These calculated values have been blurred a little, so none is exact

monoclinic HfO2 (space group P21/c), In on Hf's site next to Zr on Hf's site | approximate HSE06 (remark: the host may rearrange around In_Hf(+1)) | binding energy (positive if they attract) (In_Hf(+1) + Zr_Hf(0) → In_Hf–Zr_Hf(+1)): 0.3 eV
4H-SiC (space group P63mc), Be on Si's site next to vanadium (V, which isn't a vacancy) on Si's site | approximate HSE06 | E_bind (n-type limit, E_F = E_c, energy cost of separating the pair): -0.85 eV